Estimates for ideal, clean interfaces

At the estimated r2SCAN+rVV10 level, Im-3m Ta(100) on Fm-3m SrF2(110) (remark: this method failed a lab check: work of separation) shows a work per unit area to separate the interface into two free surfaces of 0.72 J/m².

At the estimated r2SCAN+rVV10 level, CuPd(110) on LaGaO3(100) (orthorhombic perovskite structure) (remark: this method failed a lab check: a work of adhesion's change between two substrates) shows a reversible work per unit area to separate the interface into two free surfaces of 1.45 J/m².

At the estimated r2SCAN+rVV10 level, RbNdO2 (10-14) deposited on ZnGa2S4 (100) shows a work per unit area to separate the interface into two free surfaces of 0.64 J/m².

According to estimated r2SCAN+rVV10, Pnma LaGaO3(001) on Fm-3m NaCl(110) has a work per unit area to separate the interface into two free surfaces of 0.75 J/m².

According to estimated r2SCAN+rVV10, P63/mcm Ti5Si3(10-10) on Pnnm Ti2Se(100) has a work per unit area to separate the interface into two free surfaces of 3.34 J/m².

According to estimated r2SCAN+rVV10, Pnma Ca2Si(001) on Pnma BaCl2(001) has a work per unit area to separate the interface into two free surfaces of 0.99 J/m².

At the estimated r2SCAN+rVV10 level, Pm-3m LaPb3(110) on P6/mmm TaB2(0001) shows a work per unit area to separate the interface into two free surfaces of 2.47 J/m².

According to estimated r2SCAN+rVV10, I4/mcm Hf2Si(001) on Fd-3m TiW(100) [bcc (100)] has a work per unit area to separate the interface into two free surfaces of 4.68 J/m².

At the estimated r2SCAN+rVV10 level, PtSn (10-10) deposited on BaMoO4 (001) (remark: this method failed a lab check: work of separation) shows a work per unit area to separate the interface into two free surfaces of 0.48 J/m².

According to estimated r2SCAN+rVV10, Ge2ON2 (110) deposited on PtO2 (010) has a work per unit area to separate the interface into two free surfaces of 1.71 J/m².

According to estimated r2SCAN+rVV10, Lu (10-11) deposited on Tm (10-11) has a work per unit area to separate the interface into two free surfaces of 2.58 J/m².

According to estimated r2SCAN+rVV10, Fd-3m LaPt2(111) on Pm-3m ScRh3(111) has a work per unit area to separate the interface into two free surfaces of 3.78 J/m².

According to estimated r2SCAN+rVV10, La (001)/HfSi (210) (remark: this method has passed no lab check, and failed one on pairs that react) has a reversible work per unit area to separate the interface into two free surfaces of 2.4 J/m².

At the estimated r2SCAN+rVV10 level, NbRu (110) deposited on PtCoO2 (0001) shows a work per unit area to separate the interface into two free surfaces of 6.74 J/m².

At the estimated r2SCAN+rVV10 level, Fe (100) deposited on GdSb (100) shows a work per unit area to separate the interface into two free surfaces of 2.57 J/m².

At the estimated r2SCAN+rVV10 level, Pm-3n Nb3Au(111) on P-3m1 CaMg2N2(0001) (remark: this method failed a lab check: work of separation) shows a work per unit area to separate the interface into two free surfaces of 2.52 J/m².